Estimates for ideal, clean interfaces

Formula	Method	Remark	Interfacial work of separation [J/m^2]
R-3c NaNO3(0001) on P63/mmc Na3P(0001)	ML-r2SCAN+rVV10	-	0.54
MnPS3 (001)/Zr3GeO8 (001) junction	ML-r2SCAN+rVV10	-	0.3
Cu3VSe4 (100)/NaH (100) junction	ML-r2SCAN+rVV10	-	0.81
hexagonal Co (0001)/BiNbO4 (010) junction	ML-r2SCAN+rVV10	this method failed a lab check: work of separation	0.57
CoSn2 (100)/RbBr (110) junction	ML-r2SCAN+rVV10	this method failed a lab check: work of separation	0.31
Sc2S3 (001)/La2Hf2O7 (110) junction	ML-r2SCAN+rVV10	-	0.91
Ca (100)/VIr3 (111) junction	ML-r2SCAN+rVV10	-	2.74
Ti5Se4 (110)/PdGe (101) junction	ML-r2SCAN+rVV10	-	1.5
InGaP2 (112) [zincblende (110)]/SrTa2O6 (001) junction	ML-r2SCAN+rVV10	-	0.55
TiSe2 (0001)/ZrTe5 (010) junction	ML-r2SCAN+rVV10	-	0.22
B-ended HfB2 (0001) (aluminium diboride structure) covered by In (101)	ML-r2SCAN+rVV10	this method has passed no lab check, and failed one on pairs that react	2.31
Pm-3n V3Sb(110) on I4/mcm W5Si3(110)	ML-r2SCAN+rVV10	-	5.7
B-ended Mo2B (001) (CuAl2 structure) covered by CuAu (101)	ML-r2SCAN+rVV10	this method has passed no lab check, and failed one on pairs that react	3.16
RuAl (110)/AgAlO2 (10-10) junction	ML-r2SCAN+rVV10	this method failed a lab check: work of separation	1.93
PdSb2 (110)/TiO2 (110) (P42/mnm) junction	ML-r2SCAN+rVV10	this method failed a lab check: work of separation	0.64
In (110)/Sc2Si2O7 (110) junction	ML-r2SCAN+rVV10	this method failed a lab check: work of separation	0.37
KBr (110)/Sr2Ta2O7 (010) junction	ML-r2SCAN+rVV10	-	0.48
Sn (101)/NbC (100) junction	ML-r2SCAN+rVV10	-	1.11
TaN (10-11) (P-62m)/Ir4Si5 (001) junction	ML-r2SCAN+rVV10	-	3.12
Ca (110)/Ti8Se3 (001) junction	ML-r2SCAN+rVV10	-	1.68
PtAl (110)/HgPo (110) junction	ML-r2SCAN+rVV10	-	1.91
SrTl (110)/Y2C3 (100) junction	ML-r2SCAN+rVV10	-	1.34
Pbcn FeAl3Si2(100) on Cmcm ZrSi2(001)	ML-r2SCAN+rVV10	-	2.24
Pm-3m LaZn(110) on P63/mmc La(0001)	ML-r2SCAN+rVV10	-	1.73